Surrogate-model predictions

hexagonal Co (10-11)/monoclinic MgWO4 (010) | surrogate r²SCAN+rVV10 (remark: this method failed a lab check: work of separation) | work of separation 0.8 J/m²